Estimates, from a fitted model

Columns: ML-estimated Young's modulus [GPa]; ML-estimated bulk modulus [GPa]
Al$_{2}$Fe$_{3}$Ge$_{3}$ = 190, 130
B$_{4}$Co$_{2}$Ru = 360, 280
B$_{4.162}$O$_{0.06}$C = 450, 235
Nb1.19Co1.81 = 230, 215
Rb$_{4}$O = 5.1, 5.6
Li$_{5}$Zn$_{8}$ = 70, 49.4
CoRh$_{3}$N = 240, 242
Ti$_{0.06}$Zr$_{0.94}$N$_{0.935}$ = 390, 236